Note: every value here is a machine-learned estimate of the named method's result; none was calculated or measured. Some random noise has been added.

Method: ML-r2SCAN+rVV10; property: work of separation; structure: the TiN(001)-on-LaAlO3(11-20) (rhombohedral perovskite structure) interface carrying 3.7e14 F atoms per square centimetre (remark: this method failed a lab check: a work of adhesion's change between two substrates); value: about 1.5 J/m².
This section concerns an overlayer of Au(001) on rock salt-type NaCl(001) with 7.7 atoms/nm² of Mg at the buried interface (remark: not checked against measurements), whose relaxed separation work (lower of the values for leaving the impurity on the film or on the substrate) in ML-r2SCAN is 0.4 J/m2.
For the Au(001)/MnP-type IrSi(011) interface with 0.36 ML of H (remark: this method has passed no lab check, and failed one on pairs that react), ML-r2SCAN+rVV10 gives the relaxed separation work as 2.15 J/m2.
The ML-r2SCAN relaxed film-substrate work of separation for Zn(0001)/scheelite-type SrMoO4(001) with a sheet density of 5.7e14 H atoms per cm² between film and substrate (remark: not checked against measurements) is 0.1 J/m2.
Checked the ML-r2SCAN impurity-modified work of separation for the TiN(001)/Zr-ended orthorhombic perovskite-type SrZrO3(010) interface after the addition of S at an areal density of 4.5 nm^-2 (remark: not checked against measurements) and got about 0.1 J/m².
What does ML-r2SCAN give for the impurity-modified work of separation of a film of W(110) on Ta-ended tungsten carbide-type TaN(0001) with an amount of F equivalent to 0.93 ML at the interface (remark: not checked against measurements)? 0.3 J/m2.
ML-r2SCAN | the Mo(110)/TiO2-ended SrTiO3(001) (cubic perovskite structure) interface after the addition of 4.9 C atoms per square nanometre (remark: not checked against measurements) | relaxed film-substrate work of separation | about 1.0 J/m²
